Surrogate-model predictions for materials that may not exist.

Task: estimate the ML-r2SCAN and PBEsol+U result for MnY2S4 (C2/m, #12).
Answer: high-frequency dielectric constant 6.94

Q: What does ML-r2SCAN+rVV10 with HSE06 band edges give for sulfur-site nitrogen in AgBiS2 (silver bismuth disulfide) (P3121, #152) (remark: further charges may be stable)?
A: The acceptor ionization energy (0/-1) is 0.12 eV.

Task: estimate the ML-DFT-r2SCAN result for BaSbOF5 (Pbcm) (remark: without LO-TO splitting).
Answer: highest Γ-point phonon frequency 805 cm-1

Q: What does ML-r2SCAN+rVV10 give for Se and W on each other's sites in WSe2 (R3m) (charge: 0)?
A: The close anti-site pair energy is 8.52 eV.

Q: What does ML-RPBE give for the (311) face of TaZrRa2O6 (Fm-3m, #225)?
A: The energy of hydrogen adsorption with the revised Perdew–Burke–Ernzerhof (RPBE) functional is -0.71 eV.

Task: estimate the ML-DFT-HSE06 result for Ni2SnO5 (P-3m1).
Answer: predicted band gap Eg 0.24 eV

Q: What does an ML model of a learned potential give for amorphous Sc55Mg40Ti5 oxynitride with 9% N?
A: The mass per unit volume is 3.57 g/cc.

Task: estimate the ML-DFT-r2SCAN result for crystalline RePdN2 on top of ZrO2 (remark: a learned potential made the glass).
Answer: ideal work of separation with unrelaxed surfaces 1.92 J/m2

Q: What does ML-DFT-r2SCAN give for Cd4SeTe3 (R3m, #160)?
A: The εs is 10.7.

Q: What does ML-r2SCAN and r2SCAN+rVV10 give for K3La3Hg2P8Se24 (Cm)?
A: The εs is 11.2.

Task: estimate the ML-r2SCAN with HSE06 band edges result for PdSb on top of 6H-SiC(0001) (remark: this method failed a lab check).
Answer: ΦBn 1.21 eV

Q: What does ML-DFT-r2SCAN give for the (10-1) face of SnCuAs (P21/c, #14)?
A: The vacuum work function is 4.49 eV.

Q: What does ML-r2SCAN+rVV10 give for melt-quenched amorphous SiGeAlOx (Si:Ge:Al = 51:28:21) (remark: a learned potential made the glass)?
A: The elastic modulus is 64 GPa.

Task: estimate the ML-r2SCAN+rVV10 result for monoclinic NbAs2(20-1) on a cubic Ir(110) substrate (remark: this method failed a lab check).
Answer: work of separation 3.71 J/m2

Q: What does ML-r2SCAN+rVV10 give for melt-quenched amorphous TeWNbOx (Te:W:Nb = 74:16:10) (remark: a learned potential made the glass)?
A: The ΔE_form is -1.49 eV per atom.

Task: estimate the ML-r2SCAN+rVV10 result for monolayer PtS2 on CuZn(110).
Answer: work of separation without relaxation 0.99 J/m2